Within ML-r2SCAN+rVV10, trigonal Ga₄Se₃S₃ (P3m1) is found to have a magnetic moment of 0.000 Bohr magnetons per atom.
Within ML-DFT (r2SCAN), BiW2S4Cl2F (P1) is found to have a cell volume per atom of 23.3 Å^3/atom.